However they are worded, all statements below give machine-learned estimates of the named method's results, not calculations or measurements. Some random noise has been added.

Going by estimated hybrid DFT (HSE06), the binding energy for neutral pair from neutral constituents (energy cost of separating the pair) for Ru on Si's site next to Ru on Si's site in zinc-blende SiGe (F-43m, an ordered alloy) should be 0.39 eV.
With exchange and correlation described by estimated hybrid DFT (HSE06), the E_bind (positive means attraction) for neutral pair from neutral constituents for W on Ge's site next to Zn on Ge's site in diamond-cubic Ge (Fd-3m) is -0.14 eV.
Based on estimated hybrid DFT (HSE06), the pairing energy (> 0 is attractive) for neutral defects for a La_Ge-O_Ge pair in zincblende SiGe (ordered alloy) is estimated at 3.62 eV.
Question: For a vacant site bordered by one Sb in substitutional positions in α-Ge with interstitial Ag attached, what is the trap binding energy (last interstitial only, all species neutral, positive if trapped) in estimated hybrid DFT (HSE06)? Answer: 3.4 eV.
The entry for a complex of a zirconium-for-silicon substitution and interstitial tantalum (Zr_Si–Ta_i) in zinc-blende Si0.5Ge0.5 (an ordered alloy) records the estimated hybrid DFT (HSE06) pairing energy (neutral defects, energy cost of separating the pair) as 1.5 eV.
Estimated hybrid DFT (HSE06) puts the binding energy (positive if they attract) (between neutral defects) for the cadmium–nitrogen complex (CdSi–NGe) in zinc-blende SiGe (F$\bar{4}$3m, ordered alloy structure) at 2.16 eV.
We report the estimated hybrid DFT (HSE06) sequential binding energy (energy with which the preformed neutral cluster holds one further neutral interstitial) for interstitial Zr trapped by a vacancy whose nearest neighbours include four C in diamond-cubic Ge as 5.62 eV.
With estimated hybrid DFT (HSE06), the complex binding energy (neutral pair from neutral constituents, energy released on pairing) for the Bi(Si)–Va(Ge) pair in zinc-blende SiGe (ordered mixed crystal) is 1.5 eV.
Density functional theory with estimated hybrid DFT (HSE06) puts the trapping energy (energy released when the neutral cluster binds one more neutral interstitial) for the complex formed when an extra W atom between lattice sites joins the vacancy-dopant cluster BV in diamond-cubic germanium at 4.5 eV.
The estimated hybrid DFT (HSE06) binding energy (positive if they attract) (between neutral defects) for the silver-cobalt pair (Ag_Ge–Co_i) in germanium (Ge) is about 1.2 eV.
Evaluating the pairing energy (neutral defects, positive means attraction) for Ga on Si's site next to interstitial B in diamond cubic Si (Fd-3m) with estimated hybrid DFT (HSE06) gives about 1.6 eV.
The estimated hybrid DFT (HSE06) value of the association energy (neutral pair from neutral constituents, positive means attraction) for Na at an interstitial site next to B at an interstitial site (Naᵢ–Bᵢ) in diamond cubic Si is 1.8 eV.
For arsenic on a lattice site next to vanadium on a lattice site in diamond-cubic germanium, estimated hybrid DFT (HSE06) gives the binding energy (positive if they attract) (between neutral defects) as 1.12 eV.
Applied to the W-N pair (W_Si–Nᵢ) in Si (elemental silicon), estimated hybrid DFT (HSE06) gives the binding energy (positive if they attract) (between neutral defects) as 2.24 eV.
The estimated hybrid DFT (HSE06) result for the binding energy (positive if they attract) (between neutral defects) of a pair made of a substitutional F impurity and a substitutional F impurity (F_Ge–F_Ge) in diamond-cubic Ge is 1.8 eV.
